These calculated values have been blurred a little, so none is exact.

Method: approximate r2SCAN; property: unrelaxed work of separation; structure: crystalline Mo3ZrN4 on amorphous Al2O3 with 2 O/nm² between them (remark: a learned potential made the glass); value: about 3.23 J/m^2.
What does approximate r2SCAN give for the segregation energy from bulk Si of As in place of Si at the interface of GaP on Si(001) (0.84×10¹⁴ per cm²)? about -0.11 eV.
Checked the approximate r2SCAN segregation energy from bulk Si for Br as an interstitial at the interface of Ge on Si(001) (0.84×10¹⁴ per cm²) and got -0.44 eV.
Turning to the 2D heterostructure GeS/MoS2 (remark: this method failed a lab check: barrier for holes), the approximate r2SCAN+rVV10 with HSE06 band edges valence band lineup (MoS2 measured from GeS) amounts to -0.82 eV.
The p-SBH obtained with approximate r2SCAN with HSE06 band edges for the interface between Rh2Si and Si(110), with Cl segregated at the interface (remark: this method failed its lab check) is about 1.3 eV.
Note on the (In_Ge + Sn_Ge) complex in diamond-cubic germanium (Fd-3m): Eb for neutral defects (positive means attraction) with approximate HSE06 is 0.0 eV.
For the (As_N + C_N) complex in wurtzite gallium nitride (P63mc), the approximate HSE06 (0/−) level's depth below the conduction band minimum is 2.2 eV.
Here the migration barrier height along [0 1 0] for Si_i diffusion in orthorhombic yttrium fluoride (charge state +4) (remark: 1 of the search's elastic bands or relaxations gave no result, which could hide a lower path) is given by approximate r2SCAN as about 2.0 eV.
Note that the approximate HSE06 Eb for neutral defects (positive means attraction) for the (Ge_Si + Si_i) complex in diamond cubic silicon (Fd-3m) is 0.3 eV.
What does approximate r2SCAN+rVV10 with HSE06 band edges give for the conduction band lineup (Rb2P3 measured from K2HgO2) of orthorhombic Rb2P3(011) on tetragonal K2HgO2(001)? -0.80 eV.
The approximate r2SCAN value of the segregation energy from bulk Ge for P in place of Ge or Si at the interface of Ge on Si(001) (0.84×10¹⁴ per cm²) is -0.26 eV.
According to approximate r2SCAN, the dopant–vacancy binding energy (positive for a bound pair) for the molybdenum–vacancy pair moving on the nickel sublattice in fcc nickel equals 0.03 eV.
The approximate r2SCAN+rVV10 with HSE06 band edges result for the conduction band lineup (PtTeS measured from MoTe2) of the 2D heterostructure PtTeS/MoTe2 (remark: unreliable, as it has next to no gap) is -1.1 eV.
Our approximate HSE06 estimate of the Eb for neutral defects (positive means attraction) for the (Ga_Ti + Nb_Ti) complex in rutile (titanium dioxide) (remark: sensitive to the host's soft mode) is 3.11 eV.
Density functional theory with approximate r2SCAN puts the relative energy (Ge site in the 2nd Ge atomic layer vs. main interface site) for Pb_Ge at the GaAs/Ge(001) heterointerface (1.55 × 10¹⁴ atoms per square centimeter) at about 0.34 eV.
Entry for the interface between Rh and H-terminated diamond(111) (remark: this method failed its lab check): approximate r2SCAN with HSE06 band edges n-SBH = about 4.58 eV.
